Within ML-r²SCAN, Hf₄AgGaN₂ in Pmmn, no. 59 is found to have a bulk elastic modulus of 169 GPa.

Within ML-r²SCAN, C₁₄H₂₀O₂ in P-1, no. 2 is found to have a bulk elastic modulus of 11 GPa.

Within ML-r2SCAN+rVV10, CuHg₄Se₅ in P-6m2, no. 187 is found to have a bulk elastic modulus of 55 GPa.

Within ML-r²SCAN, PaSc₃Os₄ in P4/mmm, no. 123 is found to have a bulk elastic modulus of 185 GPa.

Within ML-r²SCAN, KPd4As2 in R-3m is found to have a bulk elastic modulus of 67 GPa.

Within ML-r²SCAN, KNaBaYP₆Ge₆ in P4mm, no. 99 is found to have a bulk elastic modulus of 46 GPa.

Mg₇Be₈GaS₁₆ in P2, no. 3 was studied in ML-r²SCAN, where its bulk elastic modulus equals 73 GPa.

Within ML-r2SCAN+D4, ZnSb4(NH3)6O7 in P-1 is found to have a bulk elastic modulus of 19 GPa.

YPt₃Au₂ in Cmmm, no. 65 was studied in ML-r²SCAN, where its bulk elastic modulus equals 174 GPa.

V3Si6Pd5W10 in Pmmm was studied in ML-r²SCAN, where its bulk elastic modulus equals 254 GPa.

Within ML-r²SCAN, Os₃Ir in Pmmn, no. 59 is found to have a bulk elastic modulus of 367 GPa.

Within ML-r²SCAN, Zr₄SnN in P4/mcc, no. 124 is found to have a bulk elastic modulus of 134 GPa.

Within ML-r²SCAN, Ca₂AlGe₂ in C2/m, no. 12 is found to have a bulk elastic modulus of 51 GPa.

ScNi₂B₂C in I4/mmm, no. 139 was studied in ML-GGA-PBEsol, where its bulk elastic modulus equals 215 GPa.

CaPdZn₂ in Pnma, no. 62 was studied in ML-r²SCAN, where its bulk elastic modulus equals 68 GPa.

Within ML-r2SCAN+rVV10, Sb₄P₆Pd₃O₂₄ in Pmm2, no. 25 is found to have a bulk elastic modulus of 45 GPa.